TlZnVO4 (No. 4) by ML-r2SCAN+rVV10 => bulk modulus 43.0 GPa
C34H28Cl4Cu2Hf2O8 (No. 2) by ML-r2SCAN+rVV10 => hole mass 16.6 m_e
trigonal Ti6O(0001) contact to tetragonal Ca2ZnN2(110), coincidence cell 2 by ML-r2SCAN+rVV10 with HSE06 band edges (remark: this method failed a lab check) => electron barrier 0.11 eV
Sr5Ca3 (No. 65) by ML-r2SCAN => formation energy 0.03 eV per atom
C17H16N4 (No. 7) by ML-r2SCAN => bulk modulus 10.4 GPa
ZrRuSi–Ge(111) interface by ML-r2SCAN => interface energy 0.78 J/m²
glassy Ta18.8Hf12.3Zr3.1O42.1N23.7 by ML-r2SCAN (remark: a learned potential made the glass) => static dielectric constant 24.5
glassy Si23.4Sc15.6O42.7N18.3 by an ML model of a learned potential => density 3.07 g/cm³